Surrogate-model predictions

Q: What does surrogate r2SCAN+rVV10 give for a film of cubic Li$_2$Te(110) on cubic SiC$_2$N$_4$(110)?
A: The work per unit area to separate the interface into two free surfaces is 0.7 J/m².

Q: What does surrogate r2SCAN+rVV10 give for a film of cubic PdCu$_3$(110) on kesterite Cu$_2$ZnSnS$_4$(100) (remark: this method failed a lab check: work of separation)?
A: The work per unit area to separate the interface into two free surfaces is 1.9 J/m².